Learned estimates of DFT results for possibly hypothetical materials (not simulated directly)

With ML-HSE06 + SOC, we obtain for the ZnTe0.4375S0.5625–Zn0.875Cd0.125S0.625Te0.375 heterointerface, coherently strained to (001)-oriented ZnSe0.9375Te0.0625 (remark: this method failed a lab check) a conduction band step from ZnS0.5625Te0.4375 to Zn0.875Cd0.125S0.625Te0.375 of -0.28 eV.
With ML-HSE06 + SOC, we obtain for the Cd0.625Zn0.375Se–MgS0.25Se0.5625Te0.1875 heterointerface, coherently strained to (001)-oriented InP (remark: this method failed a lab check) a conduction band step from Zn0.375Cd0.625Se to MgS0.25Se0.5625Te0.1875 of 1.06 eV.